Machine-learning estimates, not calculations

NiSi2, substitutional Mg on the Si sublattice diffusing with a Si vacancy, fluorite-type by estimated r2SCAN → hopping barrier for long-range diffusion 1.97 eV
Y2O3 (Ia-3), Hf_i carrying total charge +2, bixbyite by surrogate r2SCAN → migration barrier 2.03 eV
GaAs, interstitial W atoms in the +1 charge state, zinc-blende by estimated r2SCAN → rate-limiting migration barrier 1.14 eV
α-quartz SiO2, Nb in interstitial configuration [+5] by ML-r2SCAN → migration barrier 1.21 eV
Sc2O3, Sb(i) in the +3 charge state, bixbyite by ML-HSE06 → diffusion barrier 1.88 eV
ZnTe (F-43m), interstitial Mg atom, q = +2, zinc-blende by ML-estimated r2SCAN → activation energy for migration 0.72 eV
SiC (P63mc), mobile interstitial Ta, q = +3, 4H by ML-estimated HSE06 → migration barrier 2.36 eV
GaP, interstitial Na atom with charge +1, zinc-blende by estimated r2SCAN → diffusion barrier 1.07 eV
fluorite CaF2, mobile interstitial N carrying total charge -3 by ML-estimated HSE06 → kinetic barrier to long-range diffusion 1.4 eV
GeO2, N interstitial [+3], rutile by ML-predicted r2SCAN → activation energy for migration 1.15 eV
BN, interstitially diffusing Ru, q = +2, hexagonal by ML-predicted r2SCAN → diffusion barrier 0.62 eV
bixbyite In2O3, interstitial C atom carrying total charge +4 by ML-predicted HSE06 → migration barrier 1.71 eV